Rough figures, taken from calculations and perturbed at random.

In the approximate HSE06 description of a vacancy of Cu next to a vacancy of Cu in Cu2O (Pn-3m) (remark: the host may rearrange around v_Cu–v_Cu(-1)), the transition level ε(-/2-) measured from the VBM is about 0.89 eV.
In the approximate r2SCAN with HSE06 band edges description of amorphous ZrO$_2$ with a Fe$_3$Ta overlayer (remark: a learned potential made the glass; doubtful), the p-type barrier height is 3.9 eV.
We report the approximate HSE06 transition level ε(+/-) measured down from the CBM for Hf on Si's site next to interstitial K in alpha-quartz SiO2 (P3221) (remark: the host may rearrange around Hf_Si–K_i(-1)) as about 1.4 eV.
If approximate PBE0 is used for Al on Ge's site next to N on O's site in α-quartz GeO2 (P3121), the resulting transition level ε(+/0) measured from the VBM is 3.47 eV.
For the impurity energy in bulk GaAs relative to bulk germanium of F as an interstitial at the interface of GaAs on Ge(110) (1.46×10¹⁴ per cm²), approximate HSE06 yields -0.1 eV.
Note that the approximate HSE06 transition level ε(-/2-) measured from the VBM for Ti on Al's site next to Zr on Al's site in wurtzite AlN (P63mc) is 5.56 eV.
For B in place of Ge or Si at the interface of Ge on Si0.25Ge0.75(001) (0.79×10¹⁴ per cm²) (remark: the alloy is an ordered stand-in), the E(solute at interface) − E(solute in bulk Si$_{0.25}$Ge$_{0.75}$) at the approximate r2SCAN level of theory is -0.11 eV.
Method: approximate r2SCAN+rVV10 with HSE06 band edges; property: n-type barrier height; structure: BaO (110) (rock salt structure) with a V (110) overlayer; value: -0.71 eV.
If approximate HSE06 is used for a pair made of zinc on the indium site and hafnium on the indium site in bixbyite indium(III) oxide, the resulting association energy (positive = bound) for neutral defects is 2.05 eV.
Approximate HSE06 puts the association energy (positive = bound) for neutral defects for a pair made of magnesium on the hafnium site and fluorine on the oxygen site in ordered Hf$_{0.5}$Zr$_{0.5}$O$_2$ (Pc, No. 7, alloy in an ordered configuration) (remark: the host may rearrange around Mg_Hf(0)) at about 5.3 eV.
The approximate r2SCAN value of the ΔE relative to the closest pair (lowest found, q = +2, d = 3.56 Å) for a pair made of a substitutional phosphorus impurity and a substitutional nitrogen impurity in diamond (carbon) is about 0.00 eV.
When Bi2Te2S on SnS2 is treated with approximate r2SCAN+rVV10 with HSE06 band edges, the conduction-band offset (top layer minus the bottom layer) is about -0.29 eV.
